ML estimates

[ML-DFT (r2SCAN)] non-crystalline Si0.51Y0.49O0.896N0.573 (remark: a learned potential made the glass): formation energy = -2.60 eV atom⁻¹
[ML-r²SCAN+rVV10 with HSE06 band edges] Cu(111)–orthorhombic perovskite-type LaScO3(010) interface: Schottky barrier to the conduction band = 3.28 eV
[ML-hybrid DFT (HSE06)] amorphous Si37Ga9Se54 (remark: a learned potential made the glass): estimated band gap Eg excluding band-tail states = 2.49 eV
[ML-DFT (r2SCAN)] Sc3Rh2Pd [P4/mmm, no. 123]: shear modulus G = 47.1 GPa